Surrogate-model predictions

ML-estimated r2SCAN+rVV10 run on film of P6₃/mmc Nb₄AlC₃ (0001) on Pm3̄m RbGeI₃ (110) (remark: this method failed a lab check: work of separation) finished: work of separation = 1.91 J/m²
ML-estimated r2SCAN+rVV10 run on Fm-3m Ca(100) on Pm-3m PrCd(111) finished: work of separation = 1.41 J/m²
ML-estimated r2SCAN+rVV10 run on film of P6₃/mmc Ru (101̄1) on 4H SiC (112̄0) (remark: this method failed a lab check: work of separation) finished: work of separation = 4.35 J/m²
ML-estimated r2SCAN+rVV10 run on film of P6̄m2 MoC (101̄0) on Pnma MoO₃ (100) (remark: this method failed a lab check: work of separation) finished: work of separation = 0.67 J/m²
ML-estimated r2SCAN+rVV10 run on film of P4₁2₁2 TeO₂ (101) on P2₁2₁2₁ BaGeO₃ (001) finished: work of separation = 0.61 J/m²
ML-estimated r2SCAN+rVV10 run on film of P3₁12 V₆C₅ (0001) on Im3̄m W (111) finished: work of separation = 5.03 J/m²
ML-estimated r2SCAN+rVV10 run on film of P2/c InNbO₄ (110) on F4̄3m ZnS (110) finished: work of separation = 1.15 J/m²
ML-estimated r2SCAN+rVV10 run on film of P4/nmm PrSF (001) on Fm3̄m Na₂Se (110) finished: work of separation = 0.5 J/m²
ML-estimated r2SCAN+rVV10 run on film of Im3̄m Li (110) on Pm3̄m SrTl (110) finished: work of separation = 1.13 J/m²
ML-estimated r2SCAN+rVV10 run on P6/mmm BaAg5(0001) on Pbcn MgNb2O6(100) (remark: this method failed a lab check: work of separation) finished: work of separation = 1.81 J/m²
ML-estimated r2SCAN+rVV10 run on film of I4/m Nb₅Te₄ (110) on Fm3̄m PbS (100) (remark: this method failed a lab check: work of separation) finished: work of separation = 0.39 J/m²
ML-estimated r2SCAN+rVV10 run on film of Fm3̄m NaBr (110) on P4/mmm K₂PtCl₄ (201) finished: work of separation = 0.24 J/m²
ML-estimated r2SCAN+rVV10 run on film of Pa3̄ CuS₂ (100) on Pbca PdS₂ (001) (remark: this method failed a lab check: work of separation) finished: work of separation = 0.42 J/m²
ML-estimated r2SCAN+rVV10 run on film of F4̄3m YPtSb (110) on P4̄3m Cu₃TaS₄ (110) finished: work of separation = 1.16 J/m²
ML-estimated r2SCAN+rVV10 run on TiO2-terminated BaTiO₃ (001) with a Zr (0001) overlayer (remark: this method failed a lab check: a work of adhesion's change between two substrates) finished: work of separation = 3.29 J/m²
ML-estimated r2SCAN+rVV10 run on IrO₂ (101) with a Pd (001) overlayer (remark: this method has passed no lab check, and failed one on pairs that react) finished: work of separation = 2.52 J/m²
ML-estimated r2SCAN+rVV10 run on film of Pm3̄m YbIn (111) on P3̄1c Ti₆O (101̄0) finished: work of separation = 2.96 J/m²
ML-estimated r2SCAN+rVV10 run on film of I4/mmm In (001) on P2/c GdTaO₄ (001) (remark: this method failed a lab check: work of separation) finished: work of separation = 0.46 J/m²
ML-estimated r2SCAN+rVV10 run on F-43m YPtSb(100) on F-43m LiZnN(100) finished: work of separation = 1.26 J/m²
ML-estimated r2SCAN+rVV10 run on ZrN (001) with a CuAu (101) overlayer (remark: this method has passed no lab check, and failed one on pairs that react) finished: work of separation = 2.34 J/m²
ML-estimated r2SCAN+rVV10 run on Fm-3m Ir2P(110) on Fm-3m Tl2PtCl6(110) (remark: this method failed a lab check: work of separation) finished: work of separation = 0.74 J/m²
ML-estimated r2SCAN+rVV10 run on Fm-3m ThN(100) on I4/mcm Fe2B(211) finished: work of separation = 2.83 J/m²
ML-estimated r2SCAN+rVV10 run on film of I4₁/amd Sn (101) on R3̄m MgCN₂ (112̄0) (remark: this method failed a lab check: work of separation) finished: work of separation = 0.4 J/m²
ML-estimated r2SCAN+rVV10 run on film of Pm3̄m VIr₃ (100) on Pm3̄m LiTl (100) finished: work of separation = 2.93 J/m²